These calculated values have been blurred a little, so none is exact.

For reference, the approximate HSE06 binding energy ((F_O-V_O)^{3+} formed from F_O^{+} + V_O^{2+}, isolated defects minus complex) for F_O-V_O in A-lanthana is -0.4 eV.
Approximate r2SCAN predicts the segregation energy from bulk In0.5Al0.5As for O substituting for As or P at the In0.5Al0.5As/InP(001) interface (1.43×10¹⁴ cm⁻²) to be about 0.39 eV.
The approximate r2SCAN+rVV10 with HSE06 band edges functional places the barrier height Φ_Bp for orthorhombic YGe3(010) deposited on cubic GaSb(100) (remark: this method failed a lab check: a barrier's change between two metals on one substrate) at about 0.2 eV.
Entry for V_O-V_O in m-hafnia: approximate r2SCAN transition level ε(3+/4+) measured from the VBM = 2.11 eV.
Entry for B_Ga-In_Ga in zincblende gallium(III) arsenide: approximate HSE06 binding energy (neutral pair from neutral constituents, isolated defects minus complex) = 0.07 eV.
We consider the CdS/Hg0.4375Cd0.5625S heterojunction on a (110) InP substrate, for which the approximate HSE06+SOC conduction-band edge of Hg0.4375Cd0.5625S above that of CdS is -0.7 eV.
Method: approximate HSE06; property: transition level ε(3+/4+) measured down from the CBM; structure: W_Hf-V_O in m-hafnia; value: 3.40 eV.
As for W interstitial migration in zinc telluride (F-43m, no. 216, zinc-blende, charge state 0, unpaired electrons: 4) (remark: The search reached its limit of time before it had tried every likely hop, so a lower path is likelier than usual), the E_mig for 3D diffusion with approximate r2SCAN comes out at 1.1 eV.
With exchange and correlation described by approximate HSE06, the energy change on moving the impurity from the main interface site to the Ga site in the bulk of GaAs for Sc in place of Al or Ga at the interface of Al0.25Ga0.75As on GaAs(001) (1.56×10¹⁴ per cm²) is about 0.0 eV.
If approximate dielectric-dependent hybrid+SOC is used for the LaAl0.25Y0.75O3/BaSnO3 heterojunction on a (001) LaAl0.25Y0.75O3 substrate (remark: this method failed a lab check: barrier for electrons), the resulting conduction-band edge of BaSnO3 above that of LaAl0.25Y0.75O3 is -4.0 eV.
